Machine-learning estimates, not calculations

Rh(100) deposited on Hf5Te4(110) | ML-estimated r2SCAN+rVV10 | W_sep 2.97 J/m2
Ru5Si3(010) deposited on AgGaS2(110) | ML-estimated r2SCAN+rVV10 (remark: this method failed a lab check: work of separation) | W_sep 2.07 J/m2
CuPd(110) on V2O5(001) (shcherbinaite structure) | ML-estimated r2SCAN+rVV10 (remark: this method failed a lab check: a work of adhesion's change between two substrates) | W_sep 0.89 J/m2
Ir3Si(110) deposited on ZrTe(10-11) | ML-estimated r2SCAN+rVV10 | W_sep 4.15 J/m2
In(101) deposited on TlAgTe(001) | ML-estimated r2SCAN+rVV10 (remark: this method failed a lab check: work of separation) | W_sep 0.79 J/m2
Pm-3m Ni3Ge(100) on Pnma NiSi(001) | ML-estimated r2SCAN+rVV10 | W_sep 4.71 J/m2
BaNbO3(100) deposited on Co2Al9(001) | ML-estimated r2SCAN+rVV10 | W_sep 2.08 J/m2
Ag(111) deposited on Pt2Si(101) | ML-estimated r2SCAN+rVV10 | W_sep 2.29 J/m2
I4/mmm Rb2CaH4(001) on Pca21 PtGeSe(100) | ML-estimated r2SCAN+rVV10 | W_sep 0.69 J/m2
PtCoO2(01-12) deposited on Ni3S2(01-12) | ML-estimated r2SCAN+rVV10 | W_sep 2.09 J/m2
MgB2(10-10) deposited on Li(110) | ML-estimated r2SCAN+rVV10 | W_sep 2.97 J/m2
BaPd(010) deposited on DyH2(111) | ML-estimated r2SCAN+rVV10 | W_sep 0.79 J/m2
Pnma Pd3B(010) on P63/mmc Hf(10-10) | ML-estimated r2SCAN+rVV10 | W_sep 4.84 J/m2
ZrN(100) deposited on YPt2(111) | ML-estimated r2SCAN+rVV10 | W_sep 2.63 J/m2
Mo(110) deposited on BaMg2As2(0001) | ML-estimated r2SCAN+rVV10 (remark: this method failed a lab check: work of separation) | W_sep 1.69 J/m2
CrSb(10-10) deposited on Ni3P(110) | ML-estimated r2SCAN+rVV10 | W_sep 1.9 J/m2
CuAu(101) deposited on AgScO2(01-12) | ML-estimated r2SCAN+rVV10 (remark: this method failed a lab check: work of separation) | W_sep 1.1 J/m2
Mo5Si3(110) deposited on MgCN2(01-12) | ML-estimated r2SCAN+rVV10 (remark: this method failed a lab check: work of separation) | W_sep 1.12 J/m2
W5Si3(101) deposited on ZnPtF6(01-12) | ML-estimated r2SCAN+rVV10 (remark: this method failed a lab check: work of separation) | W_sep 3.74 J/m2
BaCu2O2(100) deposited on cubic CdS(110) | ML-estimated r2SCAN+rVV10 | W_sep 0.82 J/m2
TiGa3(101) deposited on Li(100) | ML-estimated r2SCAN+rVV10 | W_sep 2.12 J/m2
RuAl(110) deposited on AuSn(10-10) | ML-estimated r2SCAN+rVV10 | W_sep 2.39 J/m2
Mg(10-10) deposited on Ge(100) | ML-estimated r2SCAN+rVV10 (remark: this method failed a lab check: work of separation) | W_sep 1.45 J/m2
Pnma Ni2Si(001) on Cmce CoGe2(111) | ML-estimated r2SCAN+rVV10 | W_sep 2.78 J/m2